According to ML-r²SCAN+rVV10, Fm-3m Pd(111) on I4/mmm MoSi2(001) (remark: this method failed a lab check) has a work of separation of 4.60 J/m².
According to ML-r²SCAN+rVV10, WO3(001) (P4/nmm) on a MoSe2(0001) (P6_3/mmc) substrate (remark: this method failed a lab check) has a work of separation of 0.25 J/m².
According to ML-r²SCAN+rVV10, Ca3SnO(100) (Pm-3m) on a NbO2(101) (I4_1/a) substrate (remark: this method failed a lab check) has a work of separation of 1.77 J/m².
At the ML-r²SCAN+rVV10 level, P4/mmm FePt(101) on Fm-3m Cu(100), fit 3 (remark: this method failed a lab check) shows a work of separation of 3.60 J/m².
According to ML-r²SCAN+rVV10, YCuO2(11-20) (P6_3/mmc) on a ZrO2(101) (P4_2/nmc) substrate (remark: this method failed a lab check) has a work of separation of 1.43 J/m².
At the ML-r²SCAN+rVV10 level, BiNbO4(010) (Pnna) on a Ba3MgNb2O9(10-12) (P-3m1) substrate, lattice match 3 (remark: this method failed a lab check) shows a work of separation of 1.00 J/m².
According to ML-r²SCAN+rVV10, Im-3m K(110) on R3m Sb2TeSe2(0001) (remark: this method failed a lab check) has a work of separation of 0.76 J/m².
According to ML-r²SCAN+rVV10, Al5C3N(0001) (P6_3/mmc) on a SrMg2As2(0001) (P-3m1) substrate (remark: this method failed a lab check) has a work of separation of 0.85 J/m².
According to ML-r²SCAN+rVV10, AuZn(110) (Pm-3m) on a LaAlO3(11-20) (R-3c) substrate (remark: this method failed a lab check) has a work of separation of 1.11 J/m².
According to ML-r²SCAN+rVV10, GaS(0001) (P6_3/mmc) on a Hf3AlN(001) (Cmcm) substrate (remark: this method failed a lab check) has a work of separation of 1.52 J/m².
At the ML-r²SCAN+rVV10 level, Li(110) (Im-3m) on a Pt3Si(11-1) (C2/m) substrate (remark: this method failed a lab check) shows a work of separation of 2.94 J/m².
At the ML-r²SCAN+rVV10 level, Pm-3m HfRu(100) on I-42d AgAlS2(110) (remark: this method failed a lab check) shows a work of separation of 2.58 J/m².
According to ML-r²SCAN+rVV10, Bi(01-12) (R-3m) on an AlN(11-20) (P6_3mc) substrate (remark: this method failed a lab check) has a work of separation of 0.60 J/m².
At the ML-r²SCAN+rVV10 level, CuInSe2(110) (I-42d) on a SiS2(010) (Ibam) substrate (remark: this method failed a lab check) shows a work of separation of 0.18 J/m².
At the ML-r²SCAN+rVV10 level, P63/mcm Y5Si3(0001) on Fm-3m Au(111) (remark: this method failed a lab check) shows a work of separation of 3.13 J/m².
At the ML-r²SCAN+rVV10 level, VN(100) (Fm-3m) on an AlInP2(001) (P-4m2) [zincblende (100)] substrate (remark: this method failed a lab check) shows a work of separation of 0.95 J/m².
At the ML-r²SCAN+rVV10 level, R-3m Sr3V2O8(0001) on I-42d AgAlS2(103) (remark: this method failed a lab check) shows a work of separation of 0.90 J/m².
According to ML-r²SCAN+rVV10, P31c Si3N4(10-10) on C2/c SrAl4O7(110) (remark: this method failed a lab check) has a work of separation of 3.05 J/m².
At the ML-r²SCAN+rVV10 level, SrTiO3(100) (Pm-3m) on a CdZnTe2(100) (P-4m2) [zincblende (110)] substrate (remark: this method failed a lab check) shows a work of separation of 0.40 J/m².
At the ML-r²SCAN+rVV10 level, Al4CO4(010) (Cmc2_1) on a SrS(100) (Fm-3m) substrate (remark: this method failed a lab check) shows a work of separation of 0.64 J/m².
According to ML-r²SCAN+rVV10, R-3m KLaO2(0001) on I4/mmm Li2CN2(213) (remark: this method failed a lab check) has a work of separation of 0.19 J/m².
According to ML-r²SCAN+rVV10, ScSi(010) (Cmcm) on an ErAuSn(110) (F-43m) substrate (remark: this method failed a lab check) has a work of separation of 1.84 J/m².
At the ML-r²SCAN+rVV10 level, AlSb(110) (F-43m) on a NbP(101) (I4_1md) substrate (remark: this method failed a lab check) shows a work of separation of 1.77 J/m².
According to ML-r²SCAN+rVV10, Ge2ON2(110) (Cmc2_1) on a WP2(111) (Cmc2_1) substrate (remark: this method failed a lab check) has a work of separation of 1.86 J/m².
At the ML-r²SCAN+rVV10 level, TmAu(111) (Pm-3m) on a BaHfN2(001) (P4/nmm) substrate (remark: this method failed a lab check) shows a work of separation of 1.63 J/m².
At the ML-r²SCAN+rVV10 level, Cmcm ZrSi2(010) on Fm-3m CaO(100) (remark: this method failed a lab check) shows a work of separation of 1.08 J/m².
At the ML-r²SCAN+rVV10 level, Im-3m Nb(100) on P-4m2 Si3Ge(112) [diamond structure (110)] (remark: this method failed a lab check) shows a work of separation of 3.83 J/m².
According to ML-r²SCAN+rVV10, SiGe(110) (F-43m) on a CdSnAs2(110) (I-42d) substrate (remark: this method failed a lab check) has a work of separation of 1.66 J/m².
At the ML-r²SCAN+rVV10 level, ScAl3(111) (Pm-3m) on a SiC(111)B (F-43m) substrate, lattice match 3 (remark: this method failed a lab check) shows a work of separation of 3.69 J/m².
According to ML-r²SCAN+rVV10, Mg(10-11) (P6_3/mmc) on a CdTe(110) (F-43m) substrate (remark: this method failed a lab check) has a work of separation of 0.76 J/m².
At the ML-r²SCAN+rVV10 level, Ca3BN3(110) (P4/mmm) on a Sm2O2S(0001) (P-3m1) substrate, lattice match 2 (remark: this method failed a lab check) shows a work of separation of 1.10 J/m².
According to ML-r²SCAN+rVV10, Pm-3m TaIr3(110) on P4mm PbTiO3(100) (remark: this method failed a lab check) has a work of separation of 2.57 J/m².